At the ML-r2SCAN level, YRhIr$_2$B (space group P4/mmm, No. 123) shows a bandwidth of hyperbolic dispersion of 0.000 eV.
According to ML-r2SCAN, Ir$_2$P$_3$ (space group P6$_3$/mmc, No. 194) has a bandwidth of hyperbolic dispersion of 0.000 eV.
At the ML-r2SCAN level, MgCoZr$_4$ (space group Pmma, No. 51) shows a bandwidth of hyperbolic dispersion of 0.000 eV.
At the ML-r2SCAN+rVV10 level, Ti$_2$Sn$_5$As$_3$Se$_5$ (space group Cmm2, No. 35) shows a bandwidth of hyperbolic dispersion of 0.100 eV.
According to ML-r2SCAN, SrIrGa (space group C2/m, No. 12) has a bandwidth of hyperbolic dispersion of 0.000 eV.
According to ML-r2SCAN, CuAuGe (space group P4/nmm, No. 129) has a bandwidth of hyperbolic dispersion of 0.000 eV.
According to ML-r2SCAN, CaGa2Cu (space group P4/nmm) has a bandwidth of hyperbolic dispersion of 0.038 eV.
At the ML-r2SCAN level, Sr2TaIr3Si4 (space group P-6m2) shows a bandwidth of hyperbolic dispersion of 0.015 eV.
According to ML-r2SCAN, Zr$_3$Ni$_8$B$_4$W$_3$ (space group P1, No. 1) has a bandwidth of hyperbolic dispersion of 0.000 eV.
According to ML-r2SCAN, LiCrAsO (space group Pmma) has a bandwidth of hyperbolic dispersion of 0.383 eV.
According to ML-r2SCAN, NbV$_5$Mo$_4$ (space group P4/mmm, No. 123) has a bandwidth of hyperbolic dispersion of 0.000 eV.
According to ML-r2SCAN, ZrCoPd4 (space group R3m) has a bandwidth of hyperbolic dispersion of 0.000 eV.
According to ML-r2SCAN, Zn3Au12Pt (space group P4/mmm) has a bandwidth of hyperbolic dispersion of 0.000 eV.
According to ML-r2SCAN, Zn2Mg2Ga3 (space group C2/m) has a bandwidth of hyperbolic dispersion of 0.000 eV.
According to ML-r2SCAN, V$_6$PtGa$_5$ (space group Immm, No. 71) has a bandwidth of hyperbolic dispersion of 0.000 eV.
At the ML-r2SCAN level, NiAuSe$_2$ (space group P6$_3$/mmc, No. 194) shows a bandwidth of hyperbolic dispersion of 0.185 eV.
At the ML-r2SCAN level, BaIn$_2$AgSn (space group Imm2, No. 44) shows a bandwidth of hyperbolic dispersion of 0.000 eV.
According to ML-r2SCAN+rVV10, La$_6$In$_5$TeS$_3$ (space group R-3m, No. 166) has a bandwidth of hyperbolic dispersion of 0.000 eV.
At the ML-r2SCAN level, GaZr$_4$N$_2$F (space group P-6m2, No. 187) shows a bandwidth of hyperbolic dispersion of 0.000 eV.
At the ML-r2SCAN level, ordered Ta$_{2.5}$Nb$_{2.5}$Fe (space group C2/m, No. 12) shows a bandwidth of hyperbolic dispersion of 0.000 eV.
At the ML-r2SCAN level, CaPd$_2$In (space group P6$_3$/mmc, No. 194) shows a bandwidth of hyperbolic dispersion of 0.000 eV.
According to ML-r2SCAN, chalcopyrite TlAgS$_2$ has a bandwidth of hyperbolic dispersion of 0.000 eV.
According to ML-r2SCAN, Dy2Th2Mg2Si5Rh3 (space group C2/c) has a bandwidth of hyperbolic dispersion of 0.000 eV.
At the ML-r2SCAN+rVV10 level, AgS (space group P21/m) shows a bandwidth of hyperbolic dispersion of 0.878 eV.
According to ML-r2SCAN, Mg$_2$Ir$_3$Sc$_9$ (space group Cmcm, No. 63) has a bandwidth of hyperbolic dispersion of 0.000 eV.
According to ML-r2SCAN, TaTi$_8$Fe$_6$Pt$_{24}$ (space group P-3m1, No. 164) has a bandwidth of hyperbolic dispersion of 0.000 eV.
At the ML-r2SCAN level, Ba$_2$CuAl$_2$ (space group C2/m, No. 12) shows a bandwidth of hyperbolic dispersion of 0.000 eV.
At the ML-r2SCAN level, Y$_2$ZrZn$_3$ (space group P-3m1, No. 164) shows a bandwidth of hyperbolic dispersion of 0.000 eV.
According to ML-r2SCAN, CaLa$_2$Ag$_3$In$_3$ (space group P-3m1, No. 164) has a bandwidth of hyperbolic dispersion of 0.000 eV.
At the ML-r2SCAN level, Na$_2$Ta$_5$C$_6$ (space group R-3m, No. 166) shows a bandwidth of hyperbolic dispersion of 0.167 eV.
According to ML-r2SCAN, ScPtAl$_5$ (space group P4/mmm, No. 123) has a bandwidth of hyperbolic dispersion of 0.000 eV.
At the ML-r2SCAN level, La$_2$PdPt$_3$Al$_4$ (space group P-4m2, No. 115) shows a bandwidth of hyperbolic dispersion of 0.000 eV.